Approximate values from a learned model for known or invented materials

[ML-r2SCAN] AgAlO2 (P63/mmc): phonon cut-off frequency ν_max = 815 cm^-1
[ML-r2SCAN] ZnSnO3 (zinc tin trioxide) (R3c): IR intensity of the most intense mode = 1013 km/mol
[ML-r²SCAN+rVV10] Na3ScSb2Te3Se3 (P21/c): cohesive energy per atom with spin-orbit coupling (SOC) = 3.27 eV atom⁻¹
[ML-r²SCAN, against HSE06's band edges] AgCuHgSnTe4 (I-4), N_{i} center: deepest defect level measured from the nearest band edge = 0.108 eV